CsH2NRuS2 (I-42d)
functional: ML-r2SCAN
abs(d_h): 0.38 pC/N

B4BaO7 (R3)
functional: ML-r2SCAN
abs(d_h): 1.49 pC/N